Surrogate-model predictions

Within ML-r2SCAN, migration of interstitial Ni in SiC [P63mc] (4H, charge +1) is found to have a migration energy of 1.63 eV.

Ni_Ti–V_Ti pair with charge +2 in TiO2 [I41/amd] (anatase) was studied in estimated r2SCAN, where its rate-limiting migration barrier equals 2.57 eV.

Within estimated HSE06, interstitial Fe atoms [+1] in ZrO2 (monoclinic) is found to have a hopping barrier for long-range diffusion of 2.68 eV.